* CoSr on amorphous HfO2: ML-r²SCAN (remark: a learned potential made the glass) unrelaxed W_ad 2.34 J/m²
* BiAlMoO6 (Pna2_1, #33): ML-r2SCAN+U effective mass of a hole (m*_h) 1.92 m_e
* YMg (110) on top of Mo (100): ML-r2SCAN+rVV10 (remark: this method failed a lab check) work of separation per unit area 3.15 J/m²
* non-crystalline Ga45Ge25Te30: ML-r2SCAN+D3 (remark: a learned potential made the glass) formation energy per atom -0.19 eV per atom